Output of a DFT surrogate for known or invented materials (not calculations):

ML-r²SCAN shifted to the HSE06 gap run on HfNaCsO₃ (#63) finished: predicted onset energy in excess of the band gap Eg = 0.368 eV
ML-r²SCAN shifted to the HSE06 gap run on Ti₄Sr₃CaO₁₂ (#123) finished: predicted onset energy in excess of the band gap Eg = 0.360 eV
ML-r²SCAN+rVV10 shifted to the HSE06 gap run on InLi2ICl2 (P21/m) finished: predicted onset energy in excess of the band gap Eg = 0.213 eV
ML-r²SCAN shifted to the HSE06 gap run on FrAsP₂O₈ (#147) finished: predicted onset energy in excess of the band gap Eg = 0.308 eV
ML-r²SCAN+rVV10 shifted to the HSE06 gap run on BaBO₃ (#12) finished: predicted onset energy in excess of the band gap Eg = 0.315 eV
ML-r²SCAN+U shifted to the HSE06 gap run on VSnF₅ (#71) finished: predicted onset energy in excess of the band gap Eg = 0.859 eV
ML-r²SCAN shifted to the HSE06 gap run on rubidium zirconate (Rb₂ZrO₃) (#14) finished: predicted onset energy in excess of the band gap Eg = 0.396 eV
ML-r²SCAN+rVV10 shifted to the HSE06 gap run on Lu₁₀CuH₁₈RhNO₈ (#14) finished: predicted onset energy in excess of the band gap Eg = 0.166 eV